Estimates for ideal, clean interfaces

crystal	method	remark	interfacial work of separation [J m⁻²]
R-3 Pd20Te7(01-12) on P4/nmm BiOBr(001)	ML-predicted r2SCAN+rVV10	this method failed a lab check: work of separation	0.4
rhombohedral Ni3C (10-14) on cubic Ar (110)	ML-predicted r2SCAN+rVV10	this method failed a lab check: work of separation	0.2
monoclinic TaSb2 (001) on tetragonal NbRu (101)	ML-predicted r2SCAN+rVV10	-	3.8
Pd (111) in contact with MgCO3 (10−14)	ML-predicted r2SCAN+rVV10	this method failed a lab check: a work of adhesion's change between two substrates	0.7